Neural-network predictions for possibly hypothetical materials (not simulated directly).

ML-HSE06 run on CaZn3(CO3)4 (R32, no. 155) finished: predicted electronic band gap Eg with SOC included = 6.0 eV
ML-HSE06 run on MgZnZr2O6 (P-1) finished: predicted electronic band gap Eg with SOC included = 5.6 eV
ML-r2SCAN run on Ba8BiCr7F40 (P1, no. 1) finished: predicted electronic band gap Eg with SOC included = 3.1 eV
ML-HSE06 run on Li3SrTcC3 (R-3, no. 148) finished: predicted electronic band gap Eg with SOC included = 1.3 eV
ML-HSE06 run on KCrMo2O8 (P-3m1, no. 164) finished: predicted electronic band gap Eg with SOC included = 4.2 eV
ML-r2SCAN run on Pt3SnSb2 (P2_1/m, no. 11) finished: predicted electronic band gap Eg with SOC included = 0.0 eV
ML-r2SCAN run on Sr5Bi2Te2SeS5 (P4/mmm, no. 123) finished: predicted electronic band gap Eg with SOC included = 0.2 eV
ML-r2SCAN+rVV10 run on ZnIn2Se4 (I-4, no. 82) finished: predicted electronic band gap Eg with SOC included = 1.4 eV
ML-HSE06 run on Sc3In3As2P4O24 (I-4m2, no. 119) finished: predicted electronic band gap Eg with SOC included = 5.2 eV
ML-r2SCAN run on LaFeCuGe2 (P4/nmm) finished: predicted electronic band gap Eg with SOC included = 0.0 eV
ML-r2SCAN+rVV10 run on ordered SnTe0.25Se0.75 (Pmn2_1, no. 31) finished: predicted electronic band gap Eg with SOC included = 0.3 eV
ML-r2SCAN+U+rVV10 run on CaCuNiF6 (P4_2nm, no. 102) finished: predicted electronic band gap Eg with SOC included = 1.9 eV